{"formula": "Bi2 O7 Pb2", "sg": "C2/m, no. 12", "xc": "ML-DFT (r2SCAN)", "r2SCAN gap without SOC [eV]": 1.1}
{"formula": "PbH5C2PO3", "sg": "Cmcm, no. 63", "xc": "ML-DFT (r2SCAN)", "r2SCAN gap without SOC [eV]": 4.2}
{"formula": "Ca1 Cd3 Te18 Zn12", "sg": "C2/c, no. 15", "xc": "ML-DFT (r2SCAN)", "r2SCAN gap without SOC [eV]": 1.0}
{"formula": "C4H12BrN", "sg": "P4/nmm, no. 129", "xc": "ML-DFT (r2SCAN)", "r2SCAN gap without SOC [eV]": 5.5}
{"formula": "Ba1 O8 Si3 Sr1", "sg": "P2_1/c, no. 14", "xc": "ML-DFT (r2SCAN)", "r2SCAN gap without SOC [eV]": 5.4}
{"formula": "BaMg2ZnO4", "sg": "Cmcm", "xc": "ML-DFT (r2SCAN)", "r2SCAN gap without SOC [eV]": 3.5}
{"formula": "Al1 Cs2 Na1 P2", "sg": "Ibam, no. 72", "xc": "ML-DFT (r2SCAN)", "r2SCAN gap without SOC [eV]": 1.9}
{"formula": "Bi1 F4 Rb1", "sg": "Cm, no. 8", "xc": "ML-DFT (r2SCAN)", "r2SCAN gap without SOC [eV]": 5.1}